Output of a DFT surrogate:

In24GaAl7P32 (P-43m), Cu on In's site, in the growth that favours it most | ML-r2SCAN with HSE06 band edges (remark: further charges may be stable) | formation energy with Fermi level in mid gap: 1.37 eV
Cu2FeGeSe4 (I-42m), Fe vacancy, in the growth that favours it most | ML-r2SCAN with HSE06 band edges (remark: further charges may be stable) | formation energy with Fermi level in mid gap: 0.55 eV
Ag2SiTe4Zn (No. 82), Al_Zn defect, under the most favorable growth conditions for the defect | ML-r2SCAN+rVV10 with HSE06 band edges (remark: further charges may be stable) | formation energy with Fermi level in mid gap: 0.63 eV
Al4As3Sb (No. 215), Fe_Al defect, under the most favorable growth conditions for the defect | ML-r2SCAN+rVV10 with HSE06 band edges (remark: further charges may be stable) | formation energy with Fermi level in mid gap: 1.61 eV
zinc tantalate (No. 60), Sb_Ta defect, under the most favorable growth conditions for the defect | ML-r2SCAN with HSE06 band edges (remark: further charges may be stable) | formation energy with Fermi level in mid gap: 0.12 eV
CaAs2 (Cc), As vacancy, in the growth that favours it most | ML-r2SCAN with HSE06 band edges (remark: further charges may be stable) | formation energy with Fermi level in mid gap: 1.12 eV
MgCdO2 (Cm), interstitial Th, in the growth that favours it most | ML-r2SCAN with HSE06 band edges (remark: further charges may be stable) | formation energy with Fermi level in mid gap: 2.05 eV
zinc gallium telluride (No. 82), Cu_Zn defect, under the most favorable growth conditions for the defect | ML-r2SCAN+rVV10 with HSE06 band edges (remark: further charges may be stable) | formation energy with Fermi level in mid gap: -0.11 eV
CuGaSe3Zn (No. 8), Cr_Zn defect, under the most favorable growth conditions for the defect | ML-r2SCAN with HSE06 band edges (remark: further charges may be stable) | formation energy with Fermi level in mid gap: 0.91 eV
Ge2SeTe (No. 6), H_i defect | an ML model of the study of a defect (r2SCAN+rVV10, against HSE06's band edges) (remark: further charges may be stable) | defect's formation energy in mid-gap, under the growth that favours it: 1.33 eV
scandium sesquitelluride (No. 70), Al_Sc defect, under the most favorable growth conditions for the defect | ML-r2SCAN+rVV10 with HSE06 band edges (remark: further charges may be stable) | formation energy with Fermi level in mid gap: 0.52 eV
Ag2SiS3 (Cmc21), Cl on S's site, in the growth that favours it most | ML-r2SCAN with HSE06 band edges (remark: further charges may be stable) | formation energy with Fermi level in mid gap: 0.93 eV
Cd3HgS4 (No. 215), Sb_S defect | an ML model of the study of a defect (r2SCAN+rVV10, against HSE06's band edges) (remark: further charges may be stable) | defect's formation energy in mid-gap, under the growth that favours it: 2.30 eV
AgInSeS (Cc), interstitial H, in the growth that favours it most | ML-r2SCAN+rVV10 with HSE06 band edges (remark: further charges may be stable) | formation energy with Fermi level in mid gap: 1.12 eV
Cd2MgO3 (No. 44), V_Mg defect, under the most favorable growth conditions for the defect | ML-r2SCAN with HSE06 band edges (remark: further charges may be stable) | formation energy with Fermi level in mid gap: 4.47 eV
Na4SnO4 (P-1), interstitial O, in the growth that favours it most | ML-r2SCAN with HSE06 band edges (remark: further charges may be stable) | formation energy with Fermi level in mid gap: 1.81 eV
B5CaO10Tl (No. 14), B_Ca defect, under the most favorable growth conditions for the defect | ML-r2SCAN with HSE06 band edges (remark: further charges may be stable) | formation energy with Fermi level in mid gap: 2.34 eV
Ag2CrO4 (Fd-3m), Cl on O's site, in the growth that favours it most | ML-r2SCAN with HSE06 band edges (remark: further charges may be stable) | formation energy with Fermi level in mid gap: 1.70 eV
O14Sb5Sc (No. 15), V_Sc defect, under the most favorable growth conditions for the defect | ML-r2SCAN with HSE06 band edges (remark: further charges may be stable) | formation energy with Fermi level in mid gap: 6.53 eV
Ca4GeP4 (P42/nmc), Se on P's site, in the growth that favours it most | ML-r2SCAN with HSE06 band edges (remark: further charges may be stable) | formation energy with Fermi level in mid gap: 0.55 eV
As4PbSr4 (No. 218), V_Sr defect, under the most favorable growth conditions for the defect | ML-r2SCAN with HSE06 band edges (remark: further charges may be stable) | formation energy with Fermi level in mid gap: 2.11 eV
Al3LuO6 (No. 2), V_Al defect, under the most favorable growth conditions for the defect | ML-r2SCAN with HSE06 band edges (remark: further charges may be stable) | formation energy with Fermi level in mid gap: 2.24 eV
Ba2BiMgSb (No. 36), Ge_Sb defect, under the most favorable growth conditions for the defect | ML-r2SCAN+rVV10 with HSE06 band edges (remark: further charges may be stable) | formation energy with Fermi level in mid gap: 0.81 eV